| compound | symmetry | case | theory | remark | result |
|---|---|---|---|---|---|
| I-42d ZnCN2(110) on Pmc21 AlGaN2(100) [wurtzite (11-20)] | - | - | ML-r²SCAN+rVV10 | this method failed a lab check | interfacial work of separation 1.06 J m-2 |
| TaN(10$\bar{1}$1) [P$\bar{6}$2m] on a trirutile ZnSb$_2$O$_6$(100) substrate | - | - | ML-r²SCAN+rVV10 with HSE06 band edges | this method failed a lab check | n-type Schottky barrier -0.53 eV |
| (130) Ca$_5$OSe$_4$ surface | I4, tetragonal | - | ML-DFT (r2SCAN) | - | ionization potential (IP) 4.72 eV |
| Li$_6$Mg$_7$Al$_2$SnSb$_6$As$_4$ | I$\bar{4}$2m, tetragonal | - | ML-r²SCAN+rVV10 | - | B$_0$ 46.7 GPa |
| a-SiO$_2$/a-HfO$_2$ interface with W–Nb oxide interlayer (cation ratio 75:25) | - | - | ML-DFT (r2SCAN) | a learned potential made the glass; this method failed a lab check; the HfO2 is largely crystalline | ΔV$_{th}$ -0.204 V |
| Fe$_{34}$Co$_{29}$Al$_{20}$B$_{17}$ glass | - | - | ML-DFT (r2SCAN) | a learned potential made the glass; the modulus is about 15% above a fully relaxed glass's | Young modulus 166 GPa |
| La$_3$GeN$_4$F | Pnma, orthorhombic | - | ML-r²SCANh | - | E$_{form}$ -1.75 eV/atom |
| Ca$_4$CdO$_5$ | I4/m, tetragonal | - | ML-DFT (r2SCAN) | - | clamped-ion dielectric permittivity ε(∞) 3.82 |
| amorphous As15Ge17S68 | - | - | an ML model of a learned potential | - | ρ$_{mass}$ 2.55 g/cm^3 |
| Ge$_5$As$_2$Se$_8$ | P$\bar{3}$m1, trigonal | neutral germanium vacancy defect, μ_Ge at the Ge-rich limit | ML-r²SCAN+rVV10 | - | defect formation enthalpy ΔH$_f$ -0.27 eV |
| (102) ordered RbTe$_{0.5}$Se$_{1.5}$ surface | P2$_1$/c, monoclinic | - | ML-r²SCAN+rVV10 | - | surface energy γ 0.22 J m-2 |
| ScNi$_2$Ga/Si(100), with Er segregated at the interface | - | - | ML-DFT (r2SCAN) | - | γ$_{int}$ -0.21 J m-2 |